We used a machine-learned model to estimate what the named method would give for every value below; these are not calculations or measurements. Some random noise has been added.

The separation energy per unit area (after relaxation, impurity kept on the side that minimizes the energy) for Mo-terminated Mo2B(001) (CuAl2 type) coated with In(101), with Cr at a coverage of 1/2 ML at the boundary (remark: this method has passed no lab check, and failed one on pairs that react), according to ML-r2SCAN+rVV10, is about 3.0 J m⁻².
The E_bind (positive = bound) for neutral defects for the palladium-chromium pair (Pd_Ge–Crᵢ) in quartz-type germanium oxide, according to ML-HSE06, is 7.53 eV.
The ML-r2SCAN number for the segregation energy per dopant atom of a single As atom replacing Si at the interface of Si(001) with an overlayer of Ta0.7Ga0.3O2.2 (remark: an idealized interface; a learned potential made the glass) is -0.5 eV.
The value we adopt for the ML-HSE06 association energy for neutral defects (positive = bound) of a Se substitutional on Ge next to a Ca substitutional on Si in zinc-blende SiGe (ordered arrangement of the alloy atoms) is about 3.13 eV.
This section concerns a niobium–yttrium defect pair (Nb_Si–Y_Si) in Si, whose binding energy (energy released on pairing) for neutral pair from neutral constituents in ML-HSE06 is 3.83 eV.
The entry for a substitutional C atom at the interface of Si(001) with an overlayer of Sc3Si5 (remark: an idealized interface) records the ML-r2SCAN segregation energy per dopant atom as -0.5 eV.
[ML-r2SCAN] The relaxed work of separation (cost per unit area of detaching the film, with the impurity on the more favourable face) for In(101)/Nb-terminated NbB2(0001) (aluminium diboride type) with C at 6.7 atoms per nm² between film and substrate (remark: not checked against measurements) is 2.3 J m⁻².
What does ML-r2SCAN give for the interface segregation energy (referenced to the dopant inside the semiconductor, negative if the best interface site attracts it) of Pt at an interstitial site in the interfacial region of V3B2/Si(111) (remark: an idealized interface)? about -2.7 eV.
System: the Ag_Ge-Nb_i associate in zinc blende GeSi (chemically ordered alloy); functional: ML-HSE06; binding energy (positive if they attract) (between neutral defects): 2.1 eV.
Checked the ML-r2SCAN interface segregation energy (referenced to the dopant inside the semiconductor, negative if the best interface site attracts it) for one Zr atom in an interstitial position at the buried interface of ScGe (CrB type)-covered SiGe(001) (remark: an idealized interface) and got -1.49 eV.
The entry for the ScNiGa2/Si(001) heterointerface hosting the Al interstitial (remark: an idealized interface) records the ML-r2SCAN segregation energy (dopant energy at the best interface site minus that inside the semiconductor) as -2.4 eV.
